Estimates, from a fitted model

# ML-estimated volume per atom V₀ [Å³ per atom]
Tl3AgSe2, 27.4
Mo$_{6}$Te$_{31}$, 30.4
GaTa$_{2}$LaCa$_{2}$O$_{10}$, 12.85
Sn$_{4}$Ag$_{12}$Ge$_{2}$Se$_{3}$S$_{19}$, 23.7
CoCl$_{2}$O$_{4}$, 14.56
AlMnNaO$_{4}$ (Pnma, No. 62), 11.13
Bi$_{4}$NiIn$_{3}$La, 27.1
Cl$_{7}$Co$_{3}$Cu$_{2}$H$_{29}$N$_{7}$O$_{7}$, 9.99
Tl$_{2}$BaO$_{4}$, 15.74
CGe2, 14.89
LaZrSbO6, 14.15
Pd$_{3}$Fe$_{2}$I$_{3}$Cl$_{9}$, 27.0
CsO$_{3}$, 21.4
MnEuLa$_{2}$S$_{5}$ (I4/mcm, No. 140), 23.1
Lu5Te5Br, 28.5
SnAl$_{10}$Mn$_{6}$Ho, 15.60
Sm$_{2}$Si$_{5}$Pt$_{3}$, 17.11
K$_{2}$PtC$_{4}$Br$_{2}$Tl$_{4}$, 25.5
Ge$_{2}$As$_{2}$S$_{7}$, 24.4
NiInGd, 20.4
Zr$_{5}$Sb$_{2}$Sn, 22.2
CsEu$_{0.1}$Sm$_{0.9}$PdO$_{3}$, 17.53
Ca6Mn6Co3O5, 16.07
FeBa$_{4}$Ge$_{3}$Se$_{9}$F$_{5}$, 25.2
NdB$_{4}$Co, 10.35
AlH11GeC3O (C2/c), 10.71
CsMgF3, 16.58
Ni$_{2}$Pt (I4/mmm, No. 139), 12.44
La$_{4}$PIO$_{8}$, 17.11
Y6CoRh5, 19.86
Li2GeNSeBrO4, 15.39
MoTa$_{2}$CaSr$_{2}$O$_{10}$, 13.04